Estimated by a model fitted to DFT

crystal & space group & system & method & remark & result \\
\hline
zinc-blende GaAs & - & tellurium–niobium complex (Te$_{As}$–Nb$_{Ga}$) & ML-predicted HSE & - & binding energy of the complex (neutral defects, energy cost of separating the pair) 0.32 eV \\
cubic BN & - & nickel–potassium complex (Ni$_{i}$–K$_{B}$) & ML-predicted HSE & - & binding energy of the complex (K$_{B}^{×}$ + Ni$_{i}^{••}$ → (K$_{B}$-Ni$_{i}$)$^{••}$, energy cost of separating the pair) 1.94 eV \\
wurtzite AlN & P63mc & Ta on Al's site next to Zr on Al's site & ML-HSE & shallow levels aren't counted & (2+/3+) CTL below the CBM 2.83 eV \\
rutile (TiO$_2$) & - & hydrogen–beryllium complex (H$_{i}$–Be$_{Ti}$) & ML-estimated HSE & - & binding energy of the complex (neutral defects, energy cost of separating the pair) 2.85 eV \\
ferroelectric orthorhombic HfO$_2$ & - & tin–phosphorus complex (Sn$_{Hf}$–P$_{Hf}$) & estimated HSE & shallow levels aren't counted & (5-/3-) CTL above the VBM 5.35 eV \\
SiC & P63mc & Bi migration by the vacancy mechanism, 4H, on Si's site, paired with a vacancy of Si, charge +3 & ML-estimated HSE & - & migration barrier 6.56 eV \\
c-Si & - & sodium–arsenic complex (Na$_{i}$–As$_{Si}$) & surrogate HSE & shallow levels aren't counted & (0/2+) CTL above the VBM 0.87 eV \\
zinc-blende SiGe & - & fluorine–antimony complex (F$_{i}$–Sb$_{Ge}$), ordered alloy phase & ML-predicted HSE & - & binding energy of the complex (Sb$_{Ge}^{•}$ + F$_{i}$′ → (Sb$_{Ge}$-F$_{i}$)$^{×}$, energy cost of separating the pair) 0.45 eV \\
bixbyite In$_2$O$_3$ & Ia$\bar{3}$ & chromium–nitrogen complex (Cr$_{i}$–N$_{O}$) & ML-predicted HSE & - & binding energy of the complex (N$_{O}^{••}$ + Cr$_{i}^{•••}$ → (N$_{O}$-Cr$_{i}$)$^{•••••}$, energy cost of separating the pair) -1.17 eV \\
MgO & Fm-3m & F on O's site next to interstitial Na & ML-HSE & - & binding energy of the complex (F$_{O}^{•}$ + Na$_{i}^{•}$ + 2 e⁻ → (F$_{O}$-Na$_{i}$)$^{×}$, energy cost of separating the pair) 0.36 eV \\
ZrO2 & P42/nmc & S migration by the interstitial mechanism, tetragonal, charge 0 & estimated r²SCAN & - & migration barrier 0.92 eV \\
α-quartz SiO2 & P3221 & interstitial N next to interstitial Na & surrogate HSE & - & binding energy of the complex (N$_{i}^{×}$ + Na$_{i}^{•}$ → (N$_{i}$-Na$_{i}$)$^{•}$, energy cost of separating the pair) 0.41 eV \\
zircon-type HfSiO$_4$ & - & antimony diffusing interstitially, q=+5 & surrogate r²SCAN & - & migration barrier 2.13 eV \\
hexagonal La$_2$O$_3$ & - & carbon–vacancy complex (C$_{i}$–Vac$_{La}$) & ML-HSE & shallow levels aren't counted & (+/3+) CTL above the VBM 0.88 eV \\
zinc-blende GaP & F$\bar{4}$3m & lithium–iron complex (Li$_{i}$–Fe$_{i}$) & ML-predicted HSE & shallow levels aren't counted & (+/2+) CTL below the CBM 1.52 eV \\
cubic ZnTe & - & selenium–nitrogen complex (Se$_{Te}$–N$_{Te}$) & estimated HSE & - & binding energy of the complex (N$_{Te}$′ + Se$_{Te}^{×}$ → (N$_{Te}$-Se$_{Te}$)′, energy cost of separating the pair) 0.05 eV \\